Machine-learning estimates, not calculations

[ML-HSE06 hybrid DFT] 4H-SiC, As at the Si position paired with Sn at the Si position: binding energy for EF at the CBM (isolated defects minus complex) = -0.03 eV